Surrogate-model predictions

With ML-HSE06, we obtain for the C_Si-Li_i pair in 4H-SiC a charge-conserving binding energy for C_Si(0) + Li_i(-1) → C_Si–Li_i(-1) of 1.36 eV.

With ML-predicted HSE06, we obtain for a complex of Li in place of one Al atom and Y at an Al site in α-Al2O3 (R-3c) a binding energy (positive if they attract) (Li_Al(-1) + Y_Al(0) → Li_Al–Y_Al(-1)) of 0.53 eV.

With ML-HSE06, we obtain for Cu at an interstitial site as a nearest neighbour of a single Cu interstitial in monoclinic HfO2 (P21/c) a charge-neutral pair binding energy of 1.31 eV.

With estimated HSE06, we obtain for a Ga atom occupying a C site paired with a Fe interstitial in C (Fd-3m) a binding energy (positive if they attract) (Ga_C(0) + Fe_i(+1) → Ga_C–Fe_i(+1)) of 2.84 eV.

Calculations on Fe substituting for Al with Be at a site normally held by Al as its nearest neighbour in wurtzite AlN (P63mc) with ML-predicted HSE06 yield a binding energy (positive if they attract) (Be_Al(0) + Fe_Al(+1) → Be_Al–Fe_Al(+1)) of 0.14 eV.

Calculations on substitutional Re on the W site with substitutional Se on the S site as its nearest neighbour in bulk 2H-WS2 with ML-predicted HSE06 yield a binding energy (positive if they attract) (Re_W(0) + Se_S(0) → Re_W–Se_S(0)) of -0.06 eV.

With estimated HSE06, we obtain for scandium substituting for silicon next to a copper atom at an interstitial site in alpha-quartz SiO2 a fixed-charge binding energy for Sc_Si(-1) + Cu_i(+1) → Sc_Si–Cu_i(0) of 1.56 eV.

With ML-HSE06, we obtain for the K interstitial in the first coordination shell of Be at a site normally held by Sn in litharge-type SnO a neutral binding energy of 0.73 eV.

Calculations on a nearest-neighbor pair of an extra, interstitial F atom and In replacing an Al atom in zinc-blende AlAs with ML-HSE06 yield a reaction energy gain for In_Al(0) + F_i(-1) → In_Al–F_i(-1) of 0.09 eV.

Calculations on the Sc_Hf-V_Zr pair in Hf0.5Zr0.5O2 in hafnia's polar orthorhombic form, with Hf and Zr in alternate (001) planes with estimated HSE06 yield an association energy for Sc_Hf(-1) + v_Zr(-1) → Sc_Hf–v_Zr(-2) of 0.06 eV.

With ML-predicted HSE06, we obtain for a complex of S at a site normally held by O and the Fe interstitial at nearest-neighbour separation in β-Ga2O3 a pair binding energy for a Fermi level at the host's own trapped hole's level of -1.68 eV.

Calculations on a C atom occupying an O site next to a Fe interstitial in baddeleyite (ZrO2) with surrogate HSE06 yield a binding energy of the neutral pair of 2.5 eV.

Calculations on an interstitial Cr atom and Al on the Si sublattice on neighbouring sites in orthorhombic Si2N2O with ML-estimated HSE06 yield a binding energy (positive if they attract) (Al_Si(-1) + Cr_i(+2) → Al_Si–Cr_i(+1)) of 2.15 eV.

With ML-predicted HSE06, we obtain for a potassium atom at an interstitial site beside arsenic in place of one germanium atom in diamond-cubic Ge a neutral binding energy of 0.11 eV.

Calculations on the P_In substitutional defect directly beside Be at a site normally held by In in InGaZnO4 (P2/m) (an ordered alloy) with surrogate HSE06 yield a pair binding energy at total charge +3 of 0.26 eV.

With ML-estimated HSE06, we obtain for Ti on Ga's site next to interstitial Cu in hexagonal GaN a neutral-state association energy of 0.9 eV.

With ML-estimated HSE06, we obtain for a N interstitial beside Co replacing a Si atom in silicon a reaction energy gain for Co_Si(0) + N_i(+1) → Co_Si–N_i(+1) of 1.04 eV.

With ML-HSE06, we obtain for Ti on the Mo site beside Sc at a Mo site in 2H-MoS2 (P63/mmc) a binding energy at E_F = the valence band's top of 0.22 eV.

Calculations on Hf substituting for La next to Zn substituting for La in A-La2O3 with surrogate HSE06 yield a fixed-charge binding energy for Hf_La(+1) + Zn_La(-3) → Hf_La–Zn_La(-2) of 0.7 eV.

Calculations on a nearest-neighbor pair of interstitial Co and substitutional Fe on the Ce sublattice in fluorite CeO2 with surrogate HSE06 yield an association energy for Fe_Ce(+1) + Co_i(+3) → Fe_Ce–Co_i(+4) of 0.52 eV.

Calculations on a Ni atom at an interstitial site beside interstitial F in CaF2 (Fm-3m) with surrogate HSE06 yield a binding energy (positive if they attract) (between neutral defects) of 4.09 eV.

With estimated HSE06, we obtain for the first-neighbour pair formed by Sb on the Ti sublattice and the O vacancy in rutile TiO2 a binding energy (positive if they attract) (between neutral defects) of 0.23 eV.

Calculations on a K interstitial beside N in place of one O atom in rock-salt MgO with ML-estimated HSE06 yield a binding energy with pair and constituents neutral of 4.75 eV.

Calculations on a complex of B in place of one Si atom and a Ga atom occupying a N site in β-Si3N4 with ML-estimated HSE06 yield a pair binding energy at total charge -2 of 0.02 eV.